| compound | space group | case | method | remark | result |
|---|---|---|---|---|---|
| orthorhombic AuErBaS$_{3}$ | Cmcm | neutral barium-site vacancy, Ba-rich chemical potentials | ML-r2SCAN | - | defect formation energy 6.34 eV |
| amorphous B$_{0.71}$Ge$_{0.26}$Si$_{0.03}$O$_{1.65}$ | - | - | ML-r2SCAN | a learned potential made the glass | static dielectric constant 4.06 |
| cubic Ga$_{5}$Bi$_{3}$O$_{12}$ | Ia-3d | - | ML-HSE06+D3 | - | static permittivity 44.8 |
| CrOs2Te | Fm-3m | - | ML-HSE06 | - | estimated band gap 0.00 eV |
| bilayer Ta$_{2}$Pt$_{3}$Te$_{5}$ | - | - | ML-r2SCAN+rVV10 | this method failed a lab check | work of separation 0.369 J/m² |
| monoclinic C$_{4}$H$_{8}$N$_{2}$O$_{3}$ | P2$_{1}$/c | - | ML-r2SCAN | - | mean linear thermal expansion at 300 K 21.7 ppm/K |
| LaScO3/Y0.5Bi0.5Ga0.75Lu0.25O3 on Sr0.5Pb0.5Zr0.25Sn0.75O3(001) | - | - | an ML model of a dielectric-dependent hybrid+SOC | this method failed a lab check | electron barrier from the first layer into the second -1.27 eV |
| amorphous BH (atomic ratio B:H = 72:28, ρ = 1.997 g/cm³) | - | - | ML-r2SCAN+rVV10 | a learned potential made the glass | Young's modulus 221 GPa |
| amorphous Hf$_{0.66}$Sr$_{0.21}$Al$_{0.13}$O$_{1.72}$ | - | - | ML-r2SCAN+rVV10 | a learned potential made the glass | density 7.62 g/cm³ |
| Zn2Al2PN5 | Pmmn | - | ML-r2SCAN+rVV10 | without LO-TO splitting | top optical phonon 1005 cm-1 |
| amorphous Se$_{0.71}$As$_{0.16}$Si$_{0.13}$ | - | - | ML-r2SCAN+rVV10 | a learned potential made the glass | formation energy -0.15 eV/atom |
| RbEr2Ag3Te5 | Cmcm | at 300 K | ML-r2SCAN+rVV10 | - | isotopically pure lattice thermal conductivity 0.66 W/(m K) |